Approximate values from a learned model for known or invented materials (not first-principles results)

Calculations on ML ZrNCl/Cd(10-10) with ML-r²SCAN+rVV10 yield a unrelaxed work of separation of 0.3 J/m².
Calculations on ML h-BN/HfTe2 with ML-r²SCAN+rVV10 yield a unrelaxed work of separation of 0.2 J/m².
Calculations on ML PbI2/NiSi2(111) with ML-r²SCAN+rVV10 yield a unrelaxed work of separation of 0.2 J/m².
With ML-r²SCAN+rVV10, we obtain for ML MoSSe (Se side down)/ZrSiSe a unrelaxed work of separation of 0.3 J/m².
With ML-r²SCAN+rVV10, we obtain for ML TiS3/IrO2(110) a unrelaxed work of separation of 1.4 J/m².
Calculations on ML PdS2/Cu(100) with ML-r²SCAN+rVV10 yield a unrelaxed work of separation of 1.3 J/m².
With ML-r²SCAN+rVV10, we obtain for monolayer WS2 on NbS2 a unrelaxed work of separation of 0.3 J/m².
Calculations on monolayer phosphorene on RuO2(110) with ML-r²SCAN+rVV10 yield a unrelaxed work of separation of 2.1 J/m².
With ML-r²SCAN+rVV10, we obtain for ML PbI2/Sb(01-12) a unrelaxed work of separation of 0.2 J/m².
With ML-r²SCAN+rVV10, we obtain for monolayer SnS on NiSi2(110) a unrelaxed work of separation of 0.6 J/m².
Calculations on ML GeS/Nb2CS2 with ML-r²SCAN+rVV10 yield a unrelaxed work of separation of 0.3 J/m².
With ML-r²SCAN+rVV10, we obtain for ML TiS3/NiSi2(110) a unrelaxed work of separation of 0.6 J/m².